crystal & symmetry & theory & lowest-energy plasmon [eV] \\
\hline
Zr$_{2}$AsS$_{6}$ & C2/m, monoclinic & ML-r2SCAN+rVV10 & 11.8 \\
NbCoZn5 & P4/mmm & ML-DFT (r2SCAN) & 14.8 \\
intermetallic Y$_{2}$OsIrZn & Imm2, orthorhombic & ML-DFT (r2SCAN) & 13.5 \\
intermetallic Zr$_{4}$RuCu & P4/mmm, tetragonal & ML-DFT (r2SCAN) & 14.8 \\
intermetallic YTi$_{4}$Rh$_{5}$ & P4/mmm, tetragonal & ML-DFT (r2SCAN) & 11.0 \\
intermetallic LiCrSn$_{4}$ & I4/mcm, tetragonal & ML-DFT (r2SCAN) & 14.4 \\
intermetallic SrAu$_{2}$Ga$_{2}$ & P4/nmm, tetragonal & ML-DFT (r2SCAN) & 11.2 \\
YRhAl2 & Amm2 & ML-DFT (r2SCAN) & 15.3 \\